Surrogate-model predictions (not calculations)

When Si_Al in hexagonal AlN (space group P63mc) is calculated with ML-DFT-HSE06 (remark: further charges may be stable), the (+/0) charge transition level above the VBM is 5.41 eV.
When Sn on In's site in In7GaP8 (space group F-43m) is calculated with ML-r2SCAN+rVV10 with HSE06 band edges (remark: further charges may be stable), the (+/0) charge transition level above the VBM is 1.41 eV.
We ran ML-r2SCAN with HSE06 band edges on Sn_In in rhombohedral MgInGaO4 (space group R3m) (remark: further charges may be stable) and found that its (+/0) charge transition level above the VBM is 3.58 eV.
When Nb_Au in orthorhombic Au3NbSe2S2 (space group Cmm2) is calculated with ML-r2SCAN with HSE06 band edges (remark: further charges may be stable), the (+/0) charge transition level above the VBM is 0.66 eV.
When Zn on Se's site in Ba2ZnCdSe4 (space group P3m1) is calculated with ML-DD-RSH-CAM (remark: further charges may be stable), the (+/0) charge transition level above the VBM is 2.00 eV.
We ran ML-DD-RSH-CAM on V_O in tetragonal Sr4Bi2O (space group I4/mmm) (remark: further charges may be stable) and found that its (+/0) charge transition level above the VBM is 1.17 eV.
We ran ML-r2SCAN with HSE06 band edges on Ni_Zn in cubic ordered Cd0.75Zn0.25Se (space group P-43m) (remark: further charges may be stable) and found that its (+/0) charge transition level above the VBM is 0.28 eV.
We ran ML-r2SCAN with HSE06 band edges on H_i in triclinic MnZrSe3 (space group P-1) (remark: further charges may be stable) and found that its (+/0) charge transition level above the VBM is 0.99 eV.
When Mn on Ca's site in SrCa5O6 (space group C2/m) is calculated with ML-DFT-HSE06 (remark: further charges may be stable), the (+/0) charge transition level above the VBM is 2.03 eV.
When P on Li's site in LiMgAlP2 (space group Pna21) is calculated with ML-DFT-HSE06 (remark: further charges may be stable), the (+/0) charge transition level above the VBM is 1.28 eV.
We ran ML-r2SCAN+rVV10 with HSE06 band edges on Al_Mg in tetragonal Mg2HgCdSe4 (space group I-42m) (remark: further charges may be stable) and found that its (+/0) charge transition level above the VBM is 1.96 eV.
When F_O in tetragonal LiGeLaO4 (space group I-4) is calculated with ML-DFT-HSE06 (remark: further charges may be stable), the (+/0) charge transition level above the VBM is 4.32 eV.
When Sc_Ag in tetragonal AgIn5Se8 (space group P-42m) is calculated with ML-r2SCAN+rVV10 with HSE06 band edges (remark: further charges may be stable), the (+/0) charge transition level above the VBM is 1.13 eV.
When Sm_Ca in hexagonal Ca2CuZn2P3 (space group P63/mmc) is calculated with ML-r2SCAN with HSE06 band edges (remark: further charges may be stable; 4f levels left out), the (+/0) charge transition level above the VBM is 0.75 eV.
When Zr_La in tetragonal KNaLaNbO5 (space group P4/nmm) is calculated with ML-DFT-HSE06 (remark: further charges may be stable), the (+/0) charge transition level above the VBM is 4.48 eV.
We ran ML-r2SCAN+rVV10 with HSE06 band edges on a Dy-for-Sn substitution in Ag2ZnSnSeS3 (space group Cm) (remark: further charges may be stable; 4f levels left out) and found that its (+/0) charge transition level above the VBM is 0.07 eV.